Estimates, from a fitted model

Columns: ML-estimated thermal conductivity [W/(cm K)]; ML-estimated enthalpy of formation [eV per atom]; ML-estimated bulk modulus [GPa]; ML-estimated tensile modulus [GPa]
LaPrS$_3$: 0.0139 -2.41 76 86
PbPd$_2$S$_4$: 0.0184 -0.37 51 49.0
MgBi: 0.162 -0.27 35.3 40.3
Na5InSe4: 0.0138 -1.13 25.4 30.0
Ag$_{0.95}$Cu$_{0.05}$Ga$_5$S$_8$ [Fd$\bar{3}$m, No. 227]: 0.0229 -0.83 61 68
BaMn$_{1.95}$Se$_{0.05}$Bi$_2$ [I4/mmm, No. 139]: 0.0149 -0.47 34.9 46.4
RbNa8Ga3Sb6: 0.0095 -0.46 23.2 30.3
Sr$_3$GeO$_5$: 0.0219 -2.91 74 105
Tb$_2$Ni$_2$As [Immm, No. 71]: 0.128 -0.84 97 110
MnPC2O8: 0.0285 -1.89 38.2 59
Na0.75K0.25S2Sb: 0.0104 -0.74 22.4 29.8
Sc0.11Al0.89N: 0.098 -1.67 190 269
CaMgGeO4: 0.0368 -2.81 97 128
MgZn$_3$H$_6$Cl$_2$O$_6$ [P$\bar{3}$m1, No. 164]: 0.0216 -1.55 38.4 46.0
AlSiTe$_3$ [R$\bar{3}$, No. 148]: 0.0125 -0.37 32.5 41.4
NaCdSb: 0.0112 -0.38 30.8 34.0
K$_2$YLuF$_8$: 0.0274 -4.02 58 68
CrOF: 0.083 -2.65 126 181
La$_6$Sb$_2$Os: 0.0113 -0.73 50 64
Mo$_5$Cl$_2$O$_{16}$: 0.0254 -1.70 39.4 51
NaCoS2: 0.0464 -0.83 65 91
Co$_4$MoF$_{18}$: 0.0225 -2.21 24.6 46.8
ScSbF$_6$: 0.0132 -3.19 21.3 37.5
half-Heusler ZrCoAs: 0.135 -0.93 158 235
Zn$_{0.79}$Mg$_{0.21}$Ga$_2$O$_4$: 0.084 -2.25 191 210
TmIrSb: 0.091 -0.96 139 147
RhIBr$_4$: 0.0097 -0.40 13.7 20.2
MnBiGa$_3$: 0.064 -0.12 52 70
Al$_{0.47}$Ga$_{0.53}$As: 0.160 -0.51 75 107
Rb2Co3H6S3O16: 0.0192 -1.52 38.8 55
LiZnB$_3$O$_6$: 0.0316 -2.52 67 103
YbGa$_4$Lu$_3$O$_{12}$: 0.0461 -3.11 184 221